ML-r2SCAN gives dilute-limit Ba incorporation in Ir (space group Fm-3m, #225) a heat of solution from its element of 5.51 eV.